Values estimated by a neural network for possibly hypothetical materials (not first-principles results).

ML-r²SCAN gives orthorhombic KAl(WO3)2 (space group Pnma) (calculated at 300 K) an isotopically pure lattice thermal conductivity of 9.5 W/(m K).

ML-r2SCAN+rVV10 gives Imma NiFe2O4(100) [spinel (110)]/P4_2/mnm SnO2(100) (remark: this method failed a lab check) a work of separation of 2.24 J/m².

ML-GGA-PBEsol predicts that CrRu7Si8 (space group R3) has a phonon-limited resistivity at 300 K of 92 μΩ cm.

ML-r2SCAN+rVV10 with HSE06 band edges predicts that F-43m AlP(111)B on C2/c LaNbO4(22-1) has a valence offset (film less substrate) of 2.87 eV.

ML-r²SCAN gives tetragonal La9Mg5Ni4 (space group P4/mmm) a plasma frequency of 2.42 eV.

ML-r²SCAN gives a-HfO2 covered by ReBa (remark: a learned potential made the glass; this method failed a lab check) an effective work function of 3.28 eV.

ML-r²SCAN gives orthorhombic Ba2GaTe2Au3Se6O32 (space group C222) a hole mass of 10.5 m_e.

ML-r²SCAN gives a (10-1)-oriented surface of monoclinic NaSbO2(OH)2 (space group P2_1/c) a surface energy of 0.62 J/m2.